Estimates from a network trained on simulations for known or invented materials (not first-principles results).

We ran ML-r2SCAN+rVV10 on Hg2MgTe3 (Pm) (temperature: 300) and found that its r2SCAN-BTE orientationally averaged lattice thermal conductivity at 300 K in the isotopically pure limit is 0.5 W m-1 K-1.
We ran ML-r2SCAN on GeSi7C8 (Pmm2) and found that its r2SCAN-BTE orientationally averaged lattice thermal conductivity at 300 K in the isotopically pure limit is 269 W m-1 K-1.
When NaSrBi (P-62m) (at 300 K) is calculated with ML-r2SCAN+rVV10, the isotopically pure lattice thermal conductivity is 2.0 W m-1 K-1.
We ran ML-r2SCAN+rVV10 on Sr4TeSe3 (R3m) and found that its r2SCAN-BTE orientationally averaged lattice thermal conductivity at 300 K in the isotopically pure limit is 2.6 W m-1 K-1.
When Y4Hf3O12 (P-1) is calculated with ML-r2SCAN, the r2SCAN-BTE orientationally averaged lattice thermal conductivity at 300 K in the isotopically pure limit is 6 W m-1 K-1.
We ran ML-r2SCAN+rVV10 on yttrium oxide chloride (YOCl) (C2/m) (temperature: 300) and found that its r2SCAN-BTE orientationally averaged lattice thermal conductivity at 300 K in the isotopically pure limit is 7 W m-1 K-1.
When Na2CdSnTe3S (Cm) is calculated with ML-r2SCAN+rVV10, the r2SCAN-BTE orientationally averaged lattice thermal conductivity at 300 K in the isotopically pure limit is 0.7 W m-1 K-1.
We ran ML-r2SCAN+rVV10 on Ge2O3 (R-3) (at 300 K) and found that its isotopically pure lattice thermal conductivity is 29 W m-1 K-1.
We ran ML-r2SCAN+rVV10 on diphosphorus trisulfide (P2S3) (Pnn2) (temperature: 300) and found that its r2SCAN-BTE orientationally averaged lattice thermal conductivity at 300 K in the isotopically pure limit is 4 W m-1 K-1.
When W2Se3S (P3m1) (temperature: 300) is calculated with ML-r2SCAN+rVV10, the r2SCAN-BTE orientationally averaged lattice thermal conductivity at 300 K in the isotopically pure limit is 58 W m-1 K-1.
We ran ML-r2SCAN on Na5IO6 (C2/m) and found that its r2SCAN-BTE orientationally averaged lattice thermal conductivity at 300 K in the isotopically pure limit is 3.2 W m-1 K-1.
When GeSnI4 (C2/m) is calculated with ML-r2SCAN+rVV10, the r2SCAN-BTE orientationally averaged lattice thermal conductivity at 300 K in the isotopically pure limit is 0.8 W m-1 K-1.
We ran ML-r2SCAN+rVV10 on Cs2RbGaSb2 (Ibam) (temperature: 300) and found that its r2SCAN-BTE orientationally averaged lattice thermal conductivity at 300 K in the isotopically pure limit is 0.6 W m-1 K-1.
When lithium hexafluorostannate (Li2SnF6) (P-31m) (at 300 K) is calculated with ML-r2SCAN, the isotopically pure lattice thermal conductivity is 4 W m-1 K-1.
When lanthanum magnesium titanate (La2MgTiO6) (P21/c) (at 300 K) is calculated with ML-r2SCAN, the isotopically pure lattice thermal conductivity is 4 W m-1 K-1.
We ran ML-r2SCAN+rVV10 on Li10Ga10Te5Se6S9 (R3m) (at 300 K) and found that its isotopically pure lattice thermal conductivity is 6 W m-1 K-1.